Estimated by a model fitted to DFT

ML-predicted r2SCAN+rVV10 predicts that Na (110) bonded to trigonal boria-type B2O3 (01−11) (remark: this method failed a lab check: a work of adhesion's change between two substrates) has a work of separation of 0.46 J/m².

ML-predicted r2SCAN+rVV10 predicts that HfRu (100) (Pm-3m) covered by AuSn4 (010) (Ccce) has a work of separation of 3.75 J/m².

ML-predicted r2SCAN+rVV10 predicts that W5Si3 (100) (I4/mcm) covered by Nb3Al2C (100) (P4132) has a work of separation of 3.35 J/m².

ML-predicted r2SCAN+rVV10 predicts that Ir2Si (001) (Pnma) covered by ScSi (111) (Cmcm) has a work of separation of 3.97 J/m².

ML-predicted r2SCAN+rVV10 predicts that Ba2Nb5O9 (001) (P4/mmm) covered by FePt (001) (P4/mmm) has a work of separation of 1.95 J/m².

ML-predicted r2SCAN+rVV10 gives Ca2SnO4 (101) (Pbam) covered by NbIr3 (110) (Pm-3m) (remark: this method failed a lab check: work of separation) a work of separation of 2.37 J/m².

ML-predicted r2SCAN+rVV10 gives I4/m Nb5Se4(110) on I41md NbP(001) a work of separation of 2.84 J/m².

ML-predicted r2SCAN+rVV10 gives AgAlTe2 (110) (I-42d) covered by CaAg (111) (Cmcm) (remark: this method failed a lab check: work of separation) a work of separation of 1.13 J/m².

ML-predicted r2SCAN+rVV10 predicts that PrCd (111) (Pm-3m) covered by Ta2N (11-2-1) (P-31m) has a work of separation of 2.71 J/m².

ML-predicted r2SCAN+rVV10 predicts that P213 CoSi(110) on F-43m NiMnSb(111) has a work of separation of 3.31 J/m².

ML-predicted r2SCAN+rVV10 predicts that Si (110) (Fd-3m) covered by Cu2O (111) (Pn-3m) has a work of separation of 2.53 J/m².

ML-predicted r2SCAN+rVV10 predicts that P63/mmc Sr(10-10) on Pm-3m NdCd(100) has a work of separation of 1.45 J/m².

ML-predicted r2SCAN+rVV10 predicts that Rh2S3 (100) (Pbcn) covered by CuSe2 (101) (Pnnm) (remark: this method failed a lab check: work of separation) has a work of separation of 1.31 J/m².

ML-predicted r2SCAN+rVV10 predicts that P63/mmc Mg(10-10) on Pm-3m Fe4N(100) has a work of separation of 2.35 J/m².

ML-predicted r2SCAN+rVV10 gives Hf (10-10) (P63/mmc) covered by Ti3AlC2 (0001) (P63/mmc) a work of separation of 3.81 J/m².

ML-predicted r2SCAN+rVV10 predicts that MoTe2 (0001) (P63/mmc) covered by RuAs2 (001) (Pnnm) has a work of separation of 0.88 J/m².

ML-predicted r2SCAN+rVV10 gives CsICl2 (01-12) (R-3m) covered by LuPd (111) (Pm-3m) (remark: this method failed a lab check: work of separation) a work of separation of 2.45 J/m².

ML-predicted r2SCAN+rVV10 gives MgAs4 (101) (P41212) covered by NbPd3 (001) (I4/mmm) (remark: this method failed a lab check: work of separation) a work of separation of 2.48 J/m².

ML-predicted r2SCAN+rVV10 gives P42/mnm RuO2(100) on I41md NbAs(103) a work of separation of 1.66 J/m².

ML-predicted r2SCAN+rVV10 predicts that P-421c Pd4Se(100) on Fm-3m Al(110) has a work of separation of 4.5 J/m².

ML-predicted r2SCAN+rVV10 gives Immm V3B4(001) on Pm-3m TiRu(100) a work of separation of 6.88 J/m².

ML-predicted r2SCAN+rVV10 predicts that ZnCN2 (110) (I-42d) covered by MoSi2 (101) (I4/mmm) (remark: this method failed a lab check: work of separation) has a work of separation of 0.76 J/m².

ML-predicted r2SCAN+rVV10 gives BaCl2 (001) (Pnma) covered by RuAl2 (001) (Fddd) a work of separation of 0.57 J/m².

ML-predicted r2SCAN+rVV10 gives Ge (110) (Fd-3m) covered by Bi2O2Se (112) (I4/mmm) a work of separation of 0.92 J/m².

ML-predicted r2SCAN+rVV10 gives Cu3Ge (100) (Pmmn) covered by TiGa3 (001) (I4/mmm) a work of separation of 2.69 J/m².

ML-predicted r2SCAN+rVV10 gives Pm-3m YMg(100) on Im-3 IrAs3(100) (remark: this method failed a lab check: work of separation) a work of separation of 3.73 J/m².

ML-predicted r2SCAN+rVV10 gives NbGa3 (001) (I4/mmm) covered by WSi2 (001) (I4/mmm) a work of separation of 3.18 J/m².

ML-predicted r2SCAN+rVV10 predicts that BaBiO3 (111) (C2/m) covered by MgF2 (100) (P42/mnm) has a work of separation of 1.16 J/m².

ML-predicted r2SCAN+rVV10 gives SrNb2O6 (101) (P21/c) covered by BaGeO3 (001) (P212121) a work of separation of 0.79 J/m².

ML-predicted r2SCAN+rVV10 gives SrCeN2 (10-14) (R-3m) covered by CaGe2O5 (10-1) (P-1) a work of separation of 1.53 J/m².

ML-predicted r2SCAN+rVV10 predicts that La (111) bonded to berlinite-type AlPO4 (10−12) (remark: this method failed a lab check: a work of adhesion's change between two substrates) has a work of separation of 1.73 J/m².

ML-predicted r2SCAN+rVV10 predicts that Fm-3m Ca(100) on Fm-3m NdSe(100) has a work of separation of 0.78 J/m².